Values estimated by a neural network (not first-principles results)

[ML-r²SCAN] Ni8OsPb7O24 in Cm: ΔE_f = -1.13 eV/atom
[an ML model of a dielectric-dependent hybrid + spin-orbit coupling] junction between PbZr0.25Ge0.75O3 and CaTiO3 on a (001) Ba0.5Pb0.5Hf0.75Ti0.25O3 substrate (remark: this method failed a lab check): hole barrier from the first layer into the second layer = 0.52 eV